Crystal, Space group, System, Functional, Remark, Result
Ba4GaNbO8, P21/c, -, ML-DFT-r2SCAN, -, compression modulus 86 GPa
"silicon-arsenic-tellurium-selenium glass (12 at.% Si, 45 at.% As, 36 at.% Te and 7 at.% Se)", -, -, ML-r2SCAN+D3, a learned potential made the glass, predicted band gap excluding tail states 1.24 eV
crystalline SiN in contact with a-HfSiO4, -, -, ML-DFT-r2SCAN, a learned potential made the glass, work of separation W_sep without relaxation 1.76 J/m²
Nb (110) bonded to HfGeO4 (001) (scheelite structure), -, -, ML-r2SCAN+rVV10, this method failed a lab check, ideal work of separation 2.74 J/m²
In0.0625Al0.9375N/Al0.25Ga0.75N heterostructure on ZnO(0001), -, -, ML-HSE06+SOC, this method failed a lab check, VBO (In0.0625Al0.9375N − Al0.25Ga0.75N) -0.33 eV
F-43m BN(110) on Pm-3m BaSnO3(110), -, -, ML-r2SCAN+rVV10 with HSE06 band edges, -, VBO (BN − BaSnO3) 1.33 eV
Ca4Y9Pd2Pt13, "Pm, monoclinic", -, ML-DFT-r2SCAN, -, predicted Eg 0.00 eV
LaLuO3 (121), "Pnma, orthorhombic", -, ML-DFT-r2SCAN, -, valence band maximum below the vacuum level 5.61 eV
film of Fm-3m InTe (100) on P6_3/mmc MoSe2 (0001), -, -, ML-r2SCAN+rVV10 with HSE06 band edges, this method failed a lab check, ΦBn 0.56 eV
Mg2HgZnSe4, I-42m, As on Mg's site, ML-r2SCAN+rVV10 with HSE06 band edges, further charges may be stable, E(0/1+) - E_VBM 1.74 eV
Sr9ZnCo14Ge14, "Immm, orthorhombic", -, ML-DFT-r2SCAN, -, enthalpy of formation -0.34 eV per atom
Zr2SnO5, Pca21, -, ML-r2SCAN+rVV10, without LO-TO splitting, top zone-centre optical mode 743 cm^-1
AlIn3HgP4Se, "Pca2_1, orthorhombic", -, ML-r2SCAN and r2SCAN+rVV10, -, static k value 13.4
Cs2Y2Zn2Te3S3, "Cmcm, orthorhombic", -, ML-r2SCAN+rVV10, -, enthalpy of formation -1.54 eV per atom
NbMo2O8 (100), "C2/m, monoclinic", -, ML-r2SCAN+rVV10, -, work function Φ 5.52 eV
Ir3Ti in contact with a-HfO2, -, -, ML-DFT-r2SCAN, a learned potential made the glass, work of separation W_sep without relaxation 2.60 J/m²